Approximate values: calculated results with some random noise added.

Property: interfacial segregation energy (Ge bulk reference); system: an interstitial F atom at the GaAs-on-Ge(001) interface (0.78×10¹⁴/cm²); approximate DFT (r2SCAN) value: about -0.6 eV.
If you need the ΔE for solute transfer (bulk GaAs → bulk In₀.₅Ga₀.₅P) for C in place of As or P at the interface of In0.5Ga0.5P on GaAs(001) (1.56×10¹⁴ per cm²), approximate DFT (r2SCAN) gives 0.25 eV.
For the Ir(111)/ScPO₄(100) interface, the barrier height ΦBn at the approximate r²SCAN+rVV10 with HSE06 band edges level of theory is about 2.6 eV.
Applied to the As-on-Si defect in atomic layer 5 (site 8, next to 4 Si atoms) of the Si/amorphous Ti₀.₅₀Si₀.₅₀ junction, wide sample 1, approximate HSE06 with spin–orbit coupling gives the E_seg (bulk → site) as -0.59 eV.
The entry for the a-Ti₀.₅₀(Si,Ge)0.50/Si₀.₅Ge₀.₅ interface with Se replacing Si in the amorphous film (site 1, neighboring 3 Ge and 1 Si, wide sample 1) records the approximate HSE06 with spin–orbit coupling E_seg (bulk → site) as about -2.2 eV.
The table lists the approximate DFT (r2SCAN) highest solute-jump saddle-point energy Esp for vacancy-assisted diffusion of substitutional indium on ruthenium sites in hcp elemental ruthenium as 1.6 eV.
Here the energy barrier for migration within the (0 0 1) plane for vacancy-assisted diffusion of substitutional nitrogen on oxygen sites in wurtzite beryllium monoxide (1+ charge state) is given by approximate hybrid DFT (HSE06) as about 2.4 eV.
Here the energy barrier for migration within the (0 0 1) plane for Cᵢ migration in hexagonal lanthanum sesquioxide (4+ charge state) (remark: The lowest form's or the saddle's largest moves, in the smaller cell and then in HSE06, add up to over 0.8 Å, so HSE06's value is less sure) is given by approximate DFT (r2SCAN) as about 1.9 eV.
For the interfacial segregation energy (Si bulk reference) of H as an interstitial at the interface of Ge on Si(110) (1.59×10¹⁴ per cm²), approximate DFT (r2SCAN) yields about 0.01 eV.
The approximate HSE06 with spin–orbit coupling functional places the barrier height for electrons going from the first layer to the second layer for In0.5625Al0.4375As0.875Sb0.125/Al0.8125Ga0.1875As0.3125Sb0.6875 on GaSb(001) at 0.5 eV.
